Estimates, from a fitted model

Columns: ML-estimated Vickers hardness H_V [gigapascals]; ML-estimated compression modulus [GPa]
SrMg2As2 is 4.19, 48.6
Al0.922Au0.001Ge0.103Ni0.974 is 3.52, 159
N4C5 is 16.2, 79
YZn4 is 3.35, 79
Rb3Sm(AsS4)2 is 1.20, 18.3
RePt is 4.48, 333
Si0.25Al2.75Ti is 5.5, 108
AgTe4Pt is 1.67, 49.3